formula, symmetry, system, functional, remark, result
PdP2O6(210)/CdTe(110) stack, -, -, ML-r2SCAN+rVV10, this method failed a lab check, work per unit area to separate the interface into two free surfaces 0.81 J/m2
La4Pd7Ge6, C2/m, (010) surface, ML-r2SCAN, -, work function Φ 3.70 eV
C6H6Cl2ZnN4, "P-1, no. 2", -, ML-HSE06, -, predicted band gap E_g 4.67 eV
amorphous Ga55Hf36Al9 oxide, -, -, ML-r2SCAN, a learned potential made the glass, static dielectric constant 13.7
amorphous Si15Se48Ga37, -, -, an ML model of a learned potential, -, mass per unit volume 4.22 g/cm^3
In0.0625Al0.0625Ga0.875P/AlAs on GaAs(001), -, -, ML-HSE06+SOC, this method failed a lab check, valence band step from AlAs to In0.0625Al0.0625Ga0.875P 0.23 eV
Sn2CuY, "P4/nmm, no. 129", "neutral copper monovacancy (V_Cu), in the copper-rich limit", ML-r2SCAN, -, E_form 0.32 eV
SmBiB2Mo2O12, "Pc, no. 7", -, ML-r2SCAN+U, -, B_0 91 GPa
SrSiO3, Pm-3m, Ru on O's site, ML-r2SCAN with HSE06 band edges, further charges may be stable, acceptor ionization energy (-/0) 3.73 eV
Sn4PbCa3O12, "Pm, no. 6", -, ML-r2SCAN, -, shear modulus μ 84 GPa
Ta0.43La0.29Si0.28O2.07 glass, -, -, an ML model of a learned potential, -, mass per unit volume 5.85 g/cm^3
ZnDy2S4, "Pnma, no. 62", rhodium incorporated on the zinc sublattice (Rh_Zn), ML-HSE06, further charges may be stable; 4f levels left out, donor level (0/+) above E_v 1.03 eV